monolayer HfSe2 on Nb(110) | ML-r²SCAN+rVV10 | unrelaxed work of separation W<sub>sep</sub> 1.80 J/m²
N<sub>8</sub>H<sub>12</sub>Si<sub>2</sub> (Cmce) | ML-r²SCAN+rVV10 | m<sub>h</sub>* 3.6 mₑ
RbTb2CuSe4 (Cmcm) | ML-HSE06 (remark: 4f levels left out) | estimated electronic band gap 1.67 eV
ScMgAu<sub>2</sub> (331) surface (Fm-3m) | ML-r2SCAN | electron work function 3.81 eV
InSc<sub>3</sub>O (Cmcm) | ML-r2SCAN | shear modulus 62 GPa
monolayer WSe2 on Y(10-10) | ML-r²SCAN+rVV10 with HSE06 band edges (remark: this method failed a lab check) | electron barrier height 0.84 eV
NbCr<sub>4</sub>B<sub>8</sub>Mo<sub>3</sub> (Amm2) | ML-r2SCAN | shear modulus 204 GPa
Nb<sub>4</sub>Eu<sub>5</sub>O<sub>15</sub> (P-3m1) | ML-r2SCAN | estimated electronic band gap 0.00 eV